Estimates, from a fitted model

ML-estimated highest optical phonon frequency [THz]
MgCeTi2 | 8.17
LiAlC2 | 34.6
Ba7W4O19 | 25.8
Zn2SnS4 | 11.0
In2S5 | 12.7
Gd2Dy6MnNiO15 | 20.5
SnTe2 | 5.20
CdFe2S4 | 11.4
LiGaF4 | 19.4
GdP2 | 12.4
Ce6Si18Ni6B | 14.7
FeAs2O4 | 24.5
Al2Nd5C3 | 15.2
Sr2Fe0.592Zn0.148Ni0.25Te0.9O6 | 22.7
TaTl0.5Cs0.5Ge3O9 | 30.3
LuAl3(BO3)4 | 41.0
HgAsSe3 | 8.74
Zr6As | 8.29
LaGaH6 | 54.1
CoTaO4 | 26.5
Ca2ScRhO6 [P21/c] | 21.5
Au2N2F3 | 33.9
Re0.8Zr0.2Cl5 [P2_1/c] | 13.5
Ba3Nd4Ni5O14 | 18.8